SrZrO3/LaAl0.25In0.75O3 on K0.5Na0.5TaO3(001) | an ML model of a dielectric-dependent hybrid+SOC (remark: this method failed a lab check) | conduction band offset Ec(second layer) − Ec(first layer) 0.22 eV
Ba0.5Sr0.5Zr0.25Ge0.75O3–NaTaxSb1−xO3 (x = 0.25) heterointerface, pseudomorphic on AgNbO3(001) | an ML model of a dielectric-dependent hybrid+SOC (remark: this method failed a lab check) | conduction band offset Ec(second layer) − Ec(first layer) -0.83 eV
C16H14N2O in P21/m, at T = 300 K | ML-r2SCAN+rVV10 | κ_lat without phonon-isotope scattering 1.73 W/(m·K)
Hf3Y on an amorphous SiO2 substrate | ML-r2SCAN (remark: a learned potential made the glass; this method failed a lab check) | eWF 3.34 eV
Tl2BeF4(001) [Pnma]/TiO2(100) [P42/mnm] heterojunction | ML-r2SCAN+rVV10 with HSE06 band edges | valence band offset Ev(film) − Ev(substrate) 0.23 eV
ScSi4C4N(010) surface in Pmn21 | an ML model of the study of adsorption in HSE06 (starting from r2SCAN's structures) | E_ads(O) from HSE06 0.57 eV
ordered Hf4Ge0.5Si4.5As3(001) surface in Cm | ML-RPBE | energy of oxygen adsorption with the revised Perdew–Burke–Ernzerhof (RPBE) functional 0.08 eV
RhCu5Au4 in P4/mmm | ML-r2SCAN | ħω_p 6.04 eV